Machine-learning estimates, not calculations

We ran estimated HSE06 on the C_O-Na_Hf pair in polar orthorhombic HfO2 (remark: shallow levels aren't counted) and found that its distance of the +3/+1 level below the conduction band is 3.27 eV.

When the Ba_Hf-Ca_Zr pair in HfZrO4 (Pc) (an ordered alloy) is calculated with ML-predicted HSE06 (remark: shallow levels aren't counted), the ε(-2/-4) measured down from the conduction band edge is 3.6 eV.

When Al on Zr's site next to B on Zr's site in monoclinic ZrO2 is calculated with estimated HSE06 (remark: shallow levels aren't counted), the depth of the 0/-2 level below the CBM is 3.7 eV.

When a strontium atom occupying a gallium site beside a Re_Ga substitution in monoclinic Ga2O3 is calculated with surrogate HSE06 (remark: shallow levels aren't counted), the transition level below conduction band (+1/0) is 1.29 eV.

We ran estimated HSE06 on C on La's site next to interstitial Li in A-type La2O3 (remark: shallow levels aren't counted) and found that its transition level below conduction band (-3/-4) is 1.2 eV.

We ran estimated HSE06 on a Te atom occupying a S site beside Ta replacing a Mo atom in 2H-MoS2 (P63/mmc) (remark: shallow levels aren't counted) and found that its transition level below conduction band (0/-1) is 1.2 eV.

We ran estimated HSE06 on a Ge vacancy next to a N atom at an interstitial site in SiGe, ordered as zinc blende (the real alloy is random) (remark: shallow levels aren't counted) and found that its -1/-2 thermodynamic level below the CBM is 0.08 eV.

When a sodium atom occupying a gallium site paired with an indium vacancy in CuAu-I ordered InGaAs2 (an ordered alloy) is calculated with estimated HSE06 (remark: shallow levels aren't counted), the transition level below conduction band (-1/-2) is 0.06 eV.